Surrogate-model predictions

4H-SiC in P63mc, substitutional O impurity at the C site neighboring a substitutional Cl impurity at the C site; estimated hybrid DFT (HSE06); Eb for neutral defects (isolated defects minus complex) 1.25 eV
GaP, substitutional Zn impurity at the Ga site neighboring a substitutional Sr impurity at the Ga site; ML-estimated hybrid DFT (HSE06); Eb for neutral defects (isolated defects minus complex) 0.59 eV
GaAs, H interstitial neighboring a substitutional P impurity at the Ga site; estimated hybrid DFT (HSE06); Eb for P_Ga (q = 0) + H_i (q = +1) → (P_Ga-H_i) (q = +1) (isolated defects minus complex) 1.66 eV
monoclinic HfO2, H interstitial neighboring a substitutional P impurity at the Hf site; estimated hybrid DFT (HSE06); Eb for P_Hf (q = -1) + H_i (q = +1) → (P_Hf-H_i) (q = 0) (isolated defects minus complex) 1.88 eV
AlN, Mn interstitial neighboring a substitutional S impurity at the N site; estimated hybrid DFT (HSE06); Eb for S_N (q = +1) + Mn_i (q = +1) → (S_N-Mn_i) (q = +2) (isolated defects minus complex) -0.58 eV
c-In2O3, Cr interstitial neighboring the Co interstitial; ML-predicted hybrid DFT (HSE06); Eb for Co_i (q = +1) + Cr_i (q = +2) → (Co_i-Cr_i) (q = +3) (isolated defects minus complex) -0.45 eV
beta-Ga2O3, substitutional Cl impurity at the O site neighboring a substitutional Br impurity at the O site; ML-predicted hybrid DFT (HSE06); Eb for Br_O (q = +1) + Cl_O (q = +1) → (Br_O-Cl_O) (q = +2) (isolated defects minus complex) -0.29 eV
wurtzite GaN in P63mc, P on N's site next to interstitial Mn; ML-estimated hybrid DFT (HSE06); Eb for P_N (q = 0) + Mn_i (q = +3) → (P_N-Mn_i) (q = +3) (isolated defects minus complex) 0.46 eV
α-quartz GeO2 in P3121, N interstitial neighboring a substitutional P impurity at the O site; ML-predicted hybrid DFT (HSE06); Eb for P_O (q = -1) + N_i (q = 0) → (P_O-N_i) (q = -1) (isolated defects minus complex) 2.08 eV
anatase TiO2 in I41/amd, B on Ti's site next to interstitial H; estimated hybrid DFT (HSE06); Eb for B_Ti (q = -1) + H_i (q = +1) → (B_Ti-H_i) (q = 0) (isolated defects minus complex) 0.72 eV
sapphire (Al2O3), Ni interstitial neighboring a substitutional S impurity at the O site; ML-hybrid DFT (HSE06); Eb for S_O (q = +1) + Ni_i (q = +2) → (S_O-Ni_i) (q = +3) (isolated defects minus complex) 0.15 eV
Si, C interstitial neighboring Pd at a substitutional site; estimated hybrid DFT (HSE06); Eb for neutral defects (isolated defects minus complex) 1.6 eV
InGaZnO4 in P2/m, Mg on Ga's site next to interstitial Fe, an ordered alloy; estimated hybrid DFT (HSE06); Eb for neutral defects (isolated defects minus complex) 3.06 eV
monoclinic ZrO2 in P21/c, substitutional Li impurity at the Zr site neighboring a substitutional Ba impurity at the Zr site; estimated hybrid DFT (HSE06); Eb for Fermi level at the host's own trapped hole's level (isolated defects minus complex) 0.83 eV
ZnTe in F-43m, N on Te's site next to P on Te's site; surrogate hybrid DFT (HSE06); Eb for N_Te (q = -1) + P_Te (q = -1) → (N_Te-P_Te) (q = -2) (isolated defects minus complex) -0.23 eV
h-BN in P63/mmc, Re on B's site next to Sc on B's site; surrogate hybrid DFT (HSE06); Eb for Re_B (q = +2) + Sc_B (q = 0) → (Re_B-Sc_B) (q = +2) (isolated defects minus complex) 0.58 eV
ZrHfO4 in Pc, H interstitial neighboring a Hf antisite on the O site, chemically ordered alloy; surrogate hybrid DFT (HSE06); Eb for Hf_O (q = 0) + H_i (q = +1) → (Hf_O-H_i) (q = +1) (isolated defects minus complex) 1.19 eV